| Crystal | Space group | Case | Method | Remark | Result |
|---|---|---|---|---|---|
| ordered GaAs₀.₈₇₅P₀.₁₂₅ | F4̄3m, no. 216 | interstitial P | ML-HSE06 hybrid DFT | further charges may be stable | transition level ε(-1/0) measured from the VBM 0.8 eV |
| TiN(100)/1L WSi₂N₄ contact | - | - | ML-r2SCAN+rVV10 | - | unrelaxed W_sep 0.5 J/m² |
| Ir(100)/Ag₂BaS₂(0001) interface | - | - | ML-r2SCAN+rVV10 with HSE06 band edges | this method failed a lab check | n-type SBH 0.3 eV |
| ScNi3B4 | P63/m | B and Ni on each other's sites, charge: 0 | ML-r2SCAN meta-GGA | - | formation energy of a close antisite pair 2.1 eV |
| Y(0001)/TiN(001) | - | - | ML-r2SCAN+rVV10 | this method failed a lab check | W_sep 2.3 J/m² |
| C-doped Mo at 600 K | - | - | ML-r2SCAN meta-GGA | - | GB segregation free energy -2.3 eV |
| MgAg(110) on a BaSrTi₂O₆(110) [perovskite (100)] substrate | - | - | ML-r2SCAN+rVV10 | this method failed a lab check | W_sep 1.5 J/m² |
| O₈RaTe₃ | C2/c, no. 15 | - | ML-r2SCAN meta-GGA | - | ε_s 17 |